Machine-learning estimates, not calculations

formula	space group	case	theory	result
AlAs	F-43m	+2 state of S in interstitial configuration, zinc-blende	ML-estimated r2SCAN	migration energy 1.3 eV
Pt	Fm-3m	Cl_Pt + V_Pt complex, fcc	surrogate r2SCAN	rate-limiting migration barrier 0.79 eV
Y3Al5O12	-	C_O–V_O pair in charge state 0, garnet	ML-estimated r2SCAN	diffusion barrier 1.9 eV
GaN	P63mc	Fe_int^0, wurtzite	surrogate HSE06	migration barrier 0.88 eV
SiC	F-43m	In on C moving with a neighbouring V_C in charge state -2, 3C	ML-predicted r2SCAN	kinetic barrier to long-range diffusion 5.29 eV
monoclinic HfO2	-	interstitial Sc atoms in the +3 charge state	ML-r2SCAN	hopping barrier for long-range diffusion 2.47 eV
rutile TiO2	-	+2 state of Zr in interstitial configuration	estimated HSE06	migration energy 1.78 eV
GeO2	P42/mnm	interstitial S atoms, q = +2, rutile	ML-estimated HSE06	hopping barrier for long-range diffusion 1.41 eV
hexagonal La2O3	-	Ba interstitial carrying total charge +2	ML-estimated HSE06	migration barrier 1.2 eV
litharge-type SnO	-	interstitial Mo atom carrying total charge +2	estimated HSE06	migration barrier 1.11 eV
tetragonal ZrO2	-	Se on the O site paired with a O vacancy with charge +2	surrogate r2SCAN	migration barrier 2 eV
GaAs	F-43m	+3 state of F substituting As and migrating via a As vacancy, zinc-blende	ML-HSE06	energy barrier for diffusion (excluding formation) 2.2 eV
Si2N2O	-	diffusing S interstitials, q = +2, orthorhombic	ML-predicted r2SCAN	rate-limiting migration barrier 1.01 eV
BeO	P63mc	interstitial Fe atoms with charge +2, wurtzite	ML-r2SCAN	rate-limiting migration barrier 1.7 eV
GaSb	F-43m	Ga-site Si with an adjacent Ga vacancy with charge -2, zinc-blende	ML-r2SCAN	activation energy for migration 1.84 eV
zinc-blende ZnSe	-	Nb atom at an interstitial site with charge +3	ML-predicted r2SCAN	long-range migration barrier 1.38 eV